Surrogate-model predictions

When a complex of an yttrium dopant on a hafnium site and a cadmium dopant on a silicon site in HfSiO4 (hafnium orthosilicate) in I4_1/amd, No. 141 is calculated with ML-estimated HSE (remark: shallow levels aren't counted), the (0/-) defect level above the top of the valence band is 0.85 eV.
When a complex of a germanium monovacancy and a zinc dopant on a germanium site in zinc-blende Si0.5Ge0.5 (ordered alloy structure) is calculated with ML-predicted HSE, the binding energy of the complex for neutral defects (energy released on pairing) is 0.95 eV.
We ran estimated HSE on P on Al's site next to interstitial N in zinc-blende AlAs in F-43m and found that its binding energy of the complex for (P_Al–N_i)^× from P_Al^• + N_i′ (energy released on pairing) is 1.16 eV.
When Mn on Zn's site next to a vacancy of In in InGaZnO4 in P2/m (an ordered alloy) is calculated with ML-estimated HSE, the binding energy of the complex for Fermi level in the middle of the gap (energy released on pairing) is 0.72 eV.
We ran ML-estimated HSE on a complex of an interstitial sodium atom and an interstitial nitrogen atom in monoclinic hafnia in P2_1/c, No. 14 (remark: shallow levels aren't counted) and found that its (0/2-) defect level below the bottom of the conduction band is 2.22 eV.
When a complex of a magnesium dopant on a carbon site and a chlorine dopant on a carbon site in 4H-silicon carbide in P6_3mc, No. 186 is calculated with ML-HSE, the binding energy of the complex for (Cl_C–Mg_C)^× from Cl_C^•• + Mg_C′′ (energy released on pairing) is 2.13 eV.
When a complex of a tantalum dopant on a tin site and a nickel dopant on a tin site in tetragonal rutile stannic oxide is calculated with estimated HSE, the binding energy of the complex for (Ni_Sn–Ta_Sn)^× from Ni_Sn′ + Ta_Sn^• (energy released on pairing) is 0.71 eV.
When a complex of a molybdenum dopant on a gallium site and a molybdenum dopant on a gallium site in monoclinic gallium(III) oxide is calculated with ML-predicted HSE (remark: shallow levels aren't counted), the (+/0) defect level above the top of the valence band is 3.07 eV.
When a complex of an interstitial manganese atom and an interstitial manganese atom in diamond cubic silicon is calculated with estimated HSE (remark: shallow levels aren't counted), the (+/0) defect level above the top of the valence band is 0.87 eV.
When La on Si's site next to Mo on Si's site in ZrSiO4 in I41/amd is calculated with ML-estimated HSE (remark: shallow levels aren't counted), the (+/0) defect level above the top of the valence band is 3.36 eV.
When K on Al's site next to a vacancy of N in wurtzite AlN in P63mc is calculated with ML-HSE, the binding energy of the complex for (K_Al–V_N)′′ from K_Al′′ + V_N^× (energy released on pairing) is 2.06 eV.
We ran ML-HSE on a complex of a manganese dopant on a scandium site and an aluminum dopant on a scandium site in bixbyite scandia and found that its binding energy of the complex for (Al_Sc–Mn_Sc)′′ from Al_Sc^× + Mn_Sc′′ (energy released on pairing) is 0.23 eV.
We ran ML-predicted HSE on interstitial phosphorus (P_i) diffusion in SiO2 (silicon dioxide) in P3_221, No. 154 (α-quartz, charge state +3) and found that its migration barrier is 1.21 eV.
When V_Y-mediated Fe_Y diffusion in YOF (yttrium oxyfluoride) in R-3m, No. 166 (rhombohedral, charge state -4) is calculated with estimated r²SCAN, the migration barrier is 2.63 eV.
We ran surrogate r²SCAN on V_O-mediated Te_O diffusion in MgO (magnesia) in Fm-3m, No. 225 (rock-salt, charge state +2) and found that its migration barrier is 3.28 eV.
We ran estimated HSE on Be on Zr's site next to W on Zr's site in monoclinic ZrO2 in P21/c and found that its binding energy of the complex for neutral defects (energy released on pairing) is 4.89 eV.